Estimates, from a fitted model

Each compound, then its ML-estimated total thermal conductivity [W/(m K)]
AgGa₅Se₈: 1.64
Cu₂PtSe₄Sn: 2.36
CsLaO₆Ti₂: 1.77
Ba3Gd2B4O12: 2.29
CoSe₄Tl₃: 0.465
GdCd2Bi2: 4.93
RhSiTe₃: 2.23
Na₇O₁₇Sb₃Te₂: 2.71